Values estimated by a neural network for real and hypothetical materials (not simulated directly).

Calculations on CoPdAuSn (P1) with ML-DFT-r2SCAN yield a shear modulus of 35.2 GPa.